formula & symmetry & method & vibrational Helmholtz free energy at 50 K [meV atom⁻¹] \\
\hline
Ca$_2$Ge$_2$IrO$_9$ & Pc & ML-r²SCAN & 70.2 \\